ML-HSE06+D3 predicts that KSnP [R3m, No. 160] has a volume per atom of 28 Å3/atom.
ML-r2SCAN+SOC gives KNaAgBr3 [P21/m, No. 11] a spin-splitting coefficient α_CB of 0.000 eV Å.
ML-r²SCAN predicts that Nd3Mg8ZnPt [Amm2] has a VLT (10 nm film) of 26 %.
ML-r2SCAN+rVV10 gives a film of cubic KCl(100) on tetragonal Ta5Ge3(110) a minimum atom–atom distance between film and substrate of 2.6 Å.
ML-r²SCAN gives La2MgMnSe5 [Cmc21, No. 36] an estimated energy gap including spin-orbit interaction of 1.2 eV.
ML-r2SCAN shifted to the HSE06 gap predicts that Na2Ga2B2P4O16(OH)2 [P21/c, No. 14] has an estimated onset–gap separation (E_onset − E_gap) of 0.81 eV.
ML-r²SCAN gives TiMn3Al3Fe4Si [R-3m, No. 166] a total magnetic moment per atom of 0.52 μB/atom.
ML-r²SCAN gives SrZnGa2Ni [Imm2] a wavelength of the dip in R(λ) of 536 nm.